Surrogate-model predictions

ML-predicted HSE06 run on theta-Al2O3, Li on Al's site next to Mg on Al's site finished: fixed-charge binding energy for Li_Al(+1) + Mg_Al(0) → Li_Al–Mg_Al(+1) = 0.76 eV
ML-estimated HSE06 run on monoclinic HfO2 [P21/c], Sn-on-Hf substitution adjacent to one Fe atom in place of a host Hf atom finished: binding energy (Fermi level at mid-gap) = 0.01 eV
ML-estimated r2SCAN run on C, Au_C with a neighbouring V_C [+1], diamond-cubic finished: migration barrier = 8.33 eV
estimated HSE06 run on alpha-quartz SiO2 [P3221], C atom at an interstitial site paired with a Li interstitial (remark: shallow levels aren't counted) finished: ε(+2/+1) measured down from the conduction band edge = 5.56 eV